Within ML-r2SCANh, BaSn(BO3)2 in R-3 is found to have a static permittivity of 9.5.
Within ML-r2SCAN+rVV10, strontium magnesium fluoride in Cmc21, orthorhombic (remark: without LO-TO splitting) is found to have a top optical phonon of 546 cm⁻¹.
Within ML-DFT-r2SCAN, the (041) face of AuSn2Sb2 (gold tin antimonide) in Pbam, orthorhombic is found to have a work function of 4.36 eV.
Ba4Sr4Cd2Se5S5 in C2/m, monoclinic was studied in ML-r2SCAN+rVV10 (remark: without LO-TO splitting), where its top optical phonon equals 265 cm⁻¹.
Within ML-r2SCAN and r2SCAN+rVV10, HfNbO3N in P-1, triclinic is found to have a static permittivity of 22.7.
the junction between PbHf0.25Ge0.75O3 and La0.5Bi0.5Al0.25Sc0.75O3, pseudomorphic on AgNbO3(001) was studied in an ML model of a dielectric-dependent hybrid + SOC (remark: this method failed a lab check), where its hole barrier from the first layer into the second equals -0.09 eV.
Within ML-DFT-r2SCAN, BiTa(P2O7)2 in P21/c, monoclinic is found to have a hole mass of 7.4 m_e.
Within ML-DFT-r2SCAN, SnSiO2F4 in P-1, triclinic is found to have a predicted band gap of 4.08 eV.
Within ML-DFT-r2SCAN, a BiZr gate on Al2O3, with 2 interfacial O atoms per nm² (remark: a learned potential made the glass) is found to have a unrelaxed work of separation of 1.74 J/m².
the junction between K0.5Ag0.5NbO3 and LaScO3, pseudomorphic on KTa0.5Nb0.5O3(001) was studied in an ML model of a dielectric-dependent hybrid + SOC (remark: this method failed a lab check), where its hole barrier from the first layer into the second equals 0.36 eV.
amorphous Sn–Hf–Te (16 at.% Sn, 6 at.% Hf and 78 at.% Te) was studied in ML-r2SCAN+rVV10 (remark: a learned potential made the glass), where its Young's modulus equals 23.0 GPa.
the junction between K0.5Na0.5Ta0.5Sb0.5O3 and CaSnO3, pseudomorphic on KTaO3(001) was studied in an ML model of a dielectric-dependent hybrid + SOC (remark: this method failed a lab check), where its electron barrier from the first layer into the second equals -0.45 eV.